Surrogate-model predictions

When the orthorhombic BaI2(001)/hexagonal LiO(0001) interface is calculated with ML-predicted r2SCAN+rVV10, the W_sep is 0.54 J m⁻².

When R-3m RbYS2(0001) on Cmcm La3TaO7(110) is calculated with ML-predicted r2SCAN+rVV10, the W_sep is 0.2 J m⁻².

We ran ML-predicted r2SCAN+rVV10 on the tetragonal CoPt(100)/cubic LaAlO3(110) interface (remark: this method failed a lab check: work of separation) and found that its W_sep is 1.94 J m⁻².

We ran ML-predicted r2SCAN+rVV10 on the pyrochlore Bi2Ir2O7(111)/cubic Mg2Sn(111) interface (remark: this method failed a lab check: work of separation) and found that its W_sep is 2 J m⁻².

When the CrB-type TaB(010)/zircon-type CaCrO4(110) interface is calculated with ML-predicted r2SCAN+rVV10 (remark: this method failed a lab check: work of separation), the W_sep is 2.98 J m⁻².

When the cubic Ir(110)/tetragonal VNi3(101) interface is calculated with ML-predicted r2SCAN+rVV10, the W_sep is 6.95 J m⁻².

When the rock-salt HoS(100)/tetragonal Hf5Te4(110) interface is calculated with ML-predicted r2SCAN+rVV10, the W_sep is 1.08 J m⁻².

We ran ML-predicted r2SCAN+rVV10 on Fm-3m ThSe(100) on Pa-3 PtAs2(100) (remark: this method failed a lab check: work of separation) and found that its W_sep is 2.33 J m⁻².

We ran ML-predicted r2SCAN+rVV10 on the bcc V(100)/trigonal PtS2(0001) interface (remark: this method failed a lab check: work of separation) and found that its W_sep is 4.29 J m⁻².

We ran ML-predicted r2SCAN+rVV10 on the orthorhombic Sb2Se3(100)/stannite Ag2ZnSnS4(001) interface and found that its W_sep is 0.34 J m⁻².

We ran ML-predicted r2SCAN+rVV10 on the L12 NbRh3(100)/scheelite-type HfGeO4(001) interface (remark: this method failed a lab check: work of separation) and found that its W_sep is 2.11 J m⁻².

When the tetragonal BaWO4(001)/cubic CaO(100) interface is calculated with ML-predicted r2SCAN+rVV10, the W_sep is 0.66 J m⁻².

We ran ML-predicted r2SCAN+rVV10 on the c-BN(110)/hexagonal ZnS(10-10) [4H polytype] interface and found that its W_sep is 0.54 J m⁻².

When the rhombohedral NaScO2(10-14)/rock-salt KH(100) interface is calculated with ML-predicted r2SCAN+rVV10, the W_sep is 0.39 J m⁻².

When the orthorhombic Y3Ge4(001)/hexagonal CaP(10-10) interface is calculated with ML-predicted r2SCAN+rVV10 (remark: this method failed a lab check: work of separation), the W_sep is 1.33 J m⁻².

When the cubic Fe4N(100)/cubic LaMg(110) interface is calculated with ML-predicted r2SCAN+rVV10, the W_sep is 2.52 J m⁻².

We ran ML-predicted r2SCAN+rVV10 on the tetragonal InBi(001)/TiSi2(010) (Cmcm) interface and found that its W_sep is 1.28 J m⁻².

We ran ML-predicted r2SCAN+rVV10 on F-43m InP(100) on R-3m RbHoO2(0001) and found that its W_sep is 0.42 J m⁻².

We ran ML-predicted r2SCAN+rVV10 on the tetragonal TaO2(101)/cubic CeO2(111) interface (remark: this method failed a lab check: work of separation) and found that its W_sep is 2.3 J m⁻².

When the cubic La2Hf2O7(110)/orthorhombic YF3(010) interface is calculated with ML-predicted r2SCAN+rVV10, the W_sep is 0.79 J m⁻².

When Fm-3m Cu(111) on C2/m Ti8Se3(001) is calculated with ML-predicted r2SCAN+rVV10, the W_sep is 2.79 J m⁻².

When the hexagonal InGaO3(10-12)/tetragonal BaHI(001) interface is calculated with ML-predicted r2SCAN+rVV10, the W_sep is 0.52 J m⁻².

When the bcc Nb(110)/cubic Ag2O(100) interface is calculated with ML-predicted r2SCAN+rVV10 (remark: this method failed a lab check: work of separation), the W_sep is 5.07 J m⁻².

When the tetragonal BaAu2O4(112)/monoclinic HfSe3(001) interface is calculated with ML-predicted r2SCAN+rVV10, the W_sep is 1.18 J m⁻².

We ran ML-predicted r2SCAN+rVV10 on P4/mmm CoPt(001) on Pnnm InS(100) (remark: this method failed a lab check: work of separation) and found that its W_sep is 2.74 J m⁻².

When the orthorhombic Zr3AlN(010)/half-Heusler ThNiSn(110) interface is calculated with ML-predicted r2SCAN+rVV10 (remark: this method failed a lab check: work of separation), the W_sep is 3.28 J m⁻².

When the CsCl-type TmTl(100)/delafossite CuCrO2(1-102) interface is calculated with ML-predicted r2SCAN+rVV10 (remark: this method failed a lab check: work of separation), the W_sep is 2.51 J m⁻².

We ran ML-predicted r2SCAN+rVV10 on the tetragonal WSi2(001)/InSe(0001) (P-6m2) interface (remark: this method failed a lab check: work of separation) and found that its W_sep is 0.42 J m⁻².

We ran ML-predicted r2SCAN+rVV10 on Pnma SrCaSn(100) on P63mc AlN(11-20) and found that its W_sep is 1.05 J m⁻².

When the tetragonal W5Si3(100)/CsCl-type LiTl(110) interface is calculated with ML-predicted r2SCAN+rVV10, the W_sep is 1.86 J m⁻².

We ran ML-predicted r2SCAN+rVV10 on a Na(110) coating on corundum-type Al2O3(01−12) (remark: this method failed a lab check: a work of adhesion's change between two substrates) and found that its W_sep is 0.66 J m⁻².

When the stannite Cu2CdGeTe4(110)/trigonal Li2CeP2(0001) interface is calculated with ML-predicted r2SCAN+rVV10, the W_sep is 0.62 J m⁻².